ML estimates for known or invented materials (not first-principles results).

ML-DFT (r2SCAN) run on La2Sc3Ga3Ag4BiRh4 (R3) finished: solar absorptance at zero transmittance = 45.4 %